Compound  Symmetry  System  Functional  Remark  Result
film of tetragonal AgTcO4(001) on cubic TiCoSb(100)  -  -  ML-r2SCAN+rVV10  this method failed a lab check  work of separation 2.24 J/m^2
Si3N4  P63/m  Sb substitutional on Si (SbSi), under the most favorable growth conditions for the defect  ML-r2SCAN with HSE06 band edges  further charges may be stable  defect formation enthalpy with the Fermi energy at midgap 4.75 eV
rhombohedral NaInSe2(10-14)/rhombohedral BaTiF6(11-20) junction  -  -  ML-r2SCAN+rVV10 with HSE06 band edges  -  Ev(NaInSe2) - Ev(BaTiF6) 5.18 eV
interface between largely disordered Zr3Mo and a-HfO2, interfacial oxygen 2 nm⁻²  -  -  ML-DFT-r2SCAN  a learned potential made the glass  unrelaxed Wad 3.74 J/m^2